Estimates, from a fitted model

ML-estimated bandgap [eV]:
Cu4(ZrSe5)3: 0.99
CsLuSe2: 3.13
Rb2PdO2: 1.93
Ca2YReO6: 0.92
SrZnS3Pb: 2.24
AlBiSe0.92S0.08Cl4: 2.39
ScRhS3 (space group Pnma): 0.94
ZrTi2N4: 0.99